Surrogate-model predictions

With ML-predicted r2SCAN+rVV10, we obtain for TiRu(100) [Pm-3m] on a V2AlC(0001) [P63/mmc] substrate a work of separation of 5.3 J/m².
Calculations on V(100) [Im-3m] on a Cr3C2(001) [Pnma] substrate with ML-predicted r2SCAN+rVV10 yield a work of separation of 4.9 J/m².
Calculations on Ti3InN(111) [Pm-3m] on a Ti2AlN(0001) [P63/mmc] substrate with ML-predicted r2SCAN+rVV10 yield a work of separation of 5 J/m².
Calculations on TiB2(10-11) [P6/mmm] on an InF3(10-14) [R-3c] substrate with ML-predicted r2SCAN+rVV10 (remark: this method failed a lab check: work of separation) yield a work of separation of 1.8 J/m².
Calculations on HfC(100) [Fm-3m] on a BaMgF4(010) [Cmc21] substrate with ML-predicted r2SCAN+rVV10 (remark: this method failed a lab check: work of separation) yield a work of separation of 0.6 J/m².
Calculations on TiAl3(001) [I4/mmm] on a Co2FeAl(100) [Fm-3m] substrate with ML-predicted r2SCAN+rVV10 yield a work of separation of 5.6 J/m².
Calculations on TiS2(0001) [P-3m1] on a 6H SiC(0001)B substrate with ML-predicted r2SCAN+rVV10 yield a work of separation of 1.1 J/m².
With ML-predicted r2SCAN+rVV10, we obtain for YNiBi(100) [F-43m] on a Ca4Bi2O(001) [I4/mmm] substrate a work of separation of 1.5 J/m².
With ML-predicted r2SCAN+rVV10, we obtain for Li(110)/SiO2(111) (α-cristobalite type) (remark: this method failed a lab check: a work of adhesion's change between two substrates) a work of separation of 1.4 J/m².
With ML-predicted r2SCAN+rVV10, we obtain for CaGa4O7(20-1) [C2/c] on a K2S(111) [Fm-3m] substrate a work of separation of 1.4 J/m².
With ML-predicted r2SCAN+rVV10, we obtain for CaAg(111) [Cmcm] on a K2SnCl6(110) [Fm-3m] substrate (remark: this method failed a lab check: work of separation) a work of separation of 1.5 J/m².
Calculations on Tl(0001)/tugarinovite-structured MoO2(−101) with ML-predicted r2SCAN+rVV10 (remark: this method has passed no lab check, and failed one on pairs that react) yield a work of separation of 0.7 J/m².
With ML-predicted r2SCAN+rVV10, we obtain for I4/mmm TiGa3(112) on P4/nmm InBi(102) a work of separation of 1.1 J/m².
With ML-predicted r2SCAN+rVV10, we obtain for Pt2Si3(0001) [P63/mmc] on a HfZrO4(101) [P-1] [baddeleyite (-101)] substrate (remark: this method failed a lab check: work of separation) a work of separation of 1.7 J/m².
Calculations on V3Ge(111) [Pm-3n] on a MoSe2(0001) [P63/mmc] substrate with ML-predicted r2SCAN+rVV10 (remark: this method failed a lab check: work of separation) yield a work of separation of 1.4 J/m².
With ML-predicted r2SCAN+rVV10, we obtain for BaAg5(0001) [P6/mmm] on a WN(10-10) [P-6m2] substrate a work of separation of 1.5 J/m².